Estimated by a model fitted to DFT

| crystal | method | remark | work of separation (WoS) [J/m²] |
|---|---|---|---|
| YGe3(010)/BaPbO3(121) stack | ML-estimated r2SCAN+rVV10 | this method failed a lab check: work of separation | 4.5 |
| BaCu4S3(010)/CeO2(111) stack | ML-estimated r2SCAN+rVV10 | - | 0.6 |